Estimates, from a fitted model

# ML-estimated lattice thermal conductivity κ_L [W/(m K)]; ML-estimated Debye temperature Θ_D [K]; ML-estimated formation enthalpy [eV per atom]; ML-estimated temperature of fusion [K]
Ba2HgSnTe4 = 0.347 143 -1.07 1146
Ca0.54Co3.98Ni0.02Sb12 = 3.22 297 -0.19 1123
NdEu6Al2Sb7 = 1.10 199 -1.10 1594
Gd3GeSbTe7 = 0.66 190 -1.04 1299
Bi1.2Y0.8Te3 = 0.97 175 -0.70 1206
Mn0.1275Nb0.7225CoN = 10.5 494 -0.67 1722
Ce3.99La0.01PdCd = 1.39 152 -0.40 926
Rb2CuS4Te (space group P-1) = 0.81 188 -0.70 785
Cu0.01Bi1.25Al0.75Te3 = 0.55 157 -0.34 918
SrCdAg2Sb2 = 0.79 188 -0.44 1081
CSe3 = 1.89 165 0.31 510
NbNiP6 = 11.0 545 -0.47 1351
ZrRhBi = 9.5 276 -0.83 1738
KZn8V5 = 5.8 337 -0.08 1267
BiGeTe3 = 0.73 163 -0.18 840
Rh0.84Ni0.16Sb3 = 3.57 263 -0.32 1182